At the ML-r²SCAN level, YLaB2S6 (R-3) (at T = 300 K) shows a CV/V of 1.5 MJ/(m³ K). According to ML-r2SCAN+rVV10 shifted to the HSE06 gap, Sr2YScO5 (Cmc21) has an ideal solar cell efficiency η (thickness L = 0.5 μm, direct absorption) of 0 %. According to ML-r²SCAN, TaMnPd6 (P2/m) has a largest magnetic moment from the spin density integrated over an atomic sphere of 4.2 μB. According to ML-HSE, In3VO7 (R3m) has an estimated minimum direct band gap of 4.3 eV. At the ML-r2SCAN+rVV10 level, MgSe (P63mc) shows an effective mass of holes in the a–b plane of 1.9 m_e. At the ML-r2SCAN+U level, VMn5(AsO4)6 (R3) shows a Poisson's ratio σ of 0.32. According to ML-r²SCAN, a neutral missing O atom in Na3TaO4 (I-43m) (O-rich conditions) has an unrelaxed E_form of 6 eV. According to ML-r2SCAN shifted to the HSE06 gap, LaAgS3 (P21/c) has a direct absorption coefficient at 589 nm of 0 per μm. At the ML-r²SCAN level, Cs4WS5 (P21) (at T = 300 K) shows a median phonon scattering time for heat-carrying modes of 7 ps. At the ML-r²SCAN level, BiCoMo2Se8 (P1) shows an electron-polaron mass m_pol of 1.5 m_e. According to ML-r²SCAN, CaCu4O3 (P-1) has a band gap pressure coefficient of 5 meV/GPa. At the ML-r2SCAN+rVV10 level, Ac2SeS2 (P-3m1) shows a m*_DOS (electrons) of 1.1 m_e.